Please note that all values here are machine-learned estimates of the indicated method's results, not actual calculations or measurements. Some random noise has been added.

At the ML-estimated HSE06 level, the binding energy (neutral defects, energy released on pairing) for a complex of a substitutional Y impurity at the Cd site and a vacancy on the Te sublattice in zinc blende CdTe is 0.0 eV.
The complex binding energy for neutral defects (energy cost of separating the pair) obtained with ML-estimated HSE06 for the As-Zr pair (As(N)–Zr(i)) in boron nitride (F-43m, #216) is -0.4 eV.
For the defect binding energy (pair and separate parts all uncharged, positive means bound) of one ruthenium atom adsorbed on the sheet immediately neighbouring strontium at a site normally held by W in 1L WSe<sub>2</sub>, ML-estimated HSE06 yields 1.77 eV.
The ML-estimated HSE06 functional places the defect-defect binding energy for the V_S defect and an extra copper atom on the monolayer in adjacent positions in the 1L MoS<sub>2</sub> lattice (remark: all defects neutral) at 2.5 eV.
Applied to the (Ca_Ti–N_O) defect complex in anatase O2Ti (I41/amd), ML-estimated HSE06 gives the binding energy (neutral pair from neutral constituents, energy cost of separating the pair) as about -0.3 eV.
The ML-estimated HSE06 data give the binding energy (positive if they attract) (between neutral defects) for a rhenium-on-indium substitution paired with the hafnium interstitial in InP as 1.4 eV.
For the complex formed by an O interstitial and Be incorporated on the Al sublattice (O<sub>i</sub>–Be<sub>Al</sub>) in θ-Al<sub>2</sub>O<sub>3</sub> (C2/m), ML-estimated HSE06 gives the E<sub>b</sub> (neutral pair from neutral constituents, energy cost of separating the pair) as 1.0 eV.
Our ML-estimated HSE06 estimate of the binding energy of the complex (neutral defects, positive = bound) for the phosphorus–nitrogen complex (P$_{S}$–N$_{i}$) in zinc-blende ZnS is 2.7 eV.
In the case of Pd replacing Al neighboring Cl replacing O (Pd_Al–Cl_O) in alpha-Al2O3 (R-3c), the complex binding energy (positive if bound) for neutral defects from ML-estimated HSE06 is 1.69 eV.
With ML-estimated HSE06, the binding energy (positive if they attract) (between neutral defects) for a Cl–La defect pair (Cl$_{O}$–La$_{N}$) in sinoite (Si$_2$N$_2$O) is 3.2 eV.
Within the ML-estimated HSE06 approximation, the E<sub>bind</sub> (neutral pair from neutral constituents, > 0 is attractive) for vanadium on Al's site next to interstitial Nb in zinc-blende AlAs (F-43m) takes the value 1.93 eV.
The ML-estimated HSE06 number for the binding energy (positive if they attract) (between neutral defects) of a selenium-on-sulfur substitution next to an oxygen interstitial defect in 2H-MoS$_{2}$ (P6$_{3}$/mmc, #194) is 0.16 eV.
Here the binding energy of the complex (energy released on pairing) for neutral defects for the F_i-N_As associate in CuAu-I ordered In0.5Ga0.5As (P-4m2, ordered alloy) is given by ML-estimated HSE06 as about 0.9 eV.
[ML-estimated HSE06] The binding energy (positive if they attract) (between neutral defects) for the P$_\text{N}$–Ta$_\text{i}$ center in wurtzite AlN (P6$_3$mc, No. 186) is 2.1 eV.
The ML-estimated HSE06 value of the binding energy E_b (isolated defects minus complex) for neutral defects for Cr on In's site next to interstitial Al in bixbyite In2O3 (Ia-3) is -0.15 eV.
